ML-DFT (r2SCAN) predicts that amorphous Ge10Sb5Se50S35 (at.%) (remark: a learned potential made the glass) has a zero-frequency dielectric constant of 7.8.